Estimated by a model fitted to DFT

Q: What does surrogate HSE06 give for the first-neighbour pair formed by the N interstitial and a single Mn interstitial in rock-salt MgO (remark: shallow levels aren't counted)?
A: The transition level above valence band (+4/+3) is 0.79 eV.

Q: What does ML-HSE06 give for the Ag_Al-C_i complex in zinc-blende AlAs (space group F-43m) (remark: shallow levels aren't counted)?
A: The -1/-2 level, VBM-referenced is 1.37 eV.

Task: estimate the ML-predicted HSE06 result for I on As's site next to Se on As's site in zinc-blende GaAs (remark: shallow levels aren't counted).
Answer: (+3/+1) level measured from the valence band maximum 0.97 eV

Task: estimate the ML-HSE06 result for one Ca atom in place of a host In atom with C occupying one O site as its nearest neighbour in cubic In2O3 (remark: shallow levels aren't counted).
Answer: thermodynamic +5/+3 level above the valence band 2.01 eV

Task: estimate the ML-predicted HSE06 result for Na on Hf's site next to interstitial Cu in monoclinic HfO2 (remark: shallow levels aren't counted).
Answer: transition level for -2/-4 relative to the VBM 5.53 eV

Task: estimate the ML-HSE06 result for the nearest-neighbour configuration of As on the Al sublattice and the Mn_Al substitutional defect in wurtzite AlN (space group P63mc) (remark: shallow levels aren't counted).
Answer: ε(+3/+2) − E_V 0.3 eV

Task: estimate the estimated HSE06 result for Al on In's site next to W on In's site in zinc-blende InP (space group F-43m) (remark: shallow levels aren't counted).
Answer: ε(+2/+1) above the valence band maximum 0.69 eV

Task: estimate the surrogate HSE06 result for Ag on Zr's site next to a vacancy of O in monoclinic ZrO2 (space group P21/c) (remark: shallow levels aren't counted).
Answer: transition level above valence band (+1/0) 1.29 eV